Neural-network predictions for known or invented materials:

| Formula | Space group | Theory | Remark | Highest zone-center phonon frequency [cm-1] |
|---|---|---|---|---|
| Al₂CaSe₂S₂ | C2/c | ML-r²SCAN+rVV10 | without LO-TO splitting | 498 |
| Hg₇Cd₈MgTe₁₆ | F222 | ML-r²SCAN+rVV10 | without LO-TO splitting | 224 |
| Al3AsOSe2 | Cm | ML-r²SCAN+rVV10 | without LO-TO splitting | 736 |
| Ga₃AsS₃ | Cm | ML-r2SCAN meta-GGA | without LO-TO splitting | 391 |
| ZrCrSbO6 | P42nm | ML-r²SCAN+U | without LO-TO splitting | 790 |
| Ag₂NiN₄O₁₂ | P-1 | ML-r2SCAN meta-GGA | without LO-TO splitting | 1503 |
| PtK₂H₄ | P4₂/mnm | ML-r2SCAN meta-GGA | without LO-TO splitting | 2069 |
| ReK₃O₅ | P-1 | ML-r²SCAN0 | without LO-TO splitting | 940 |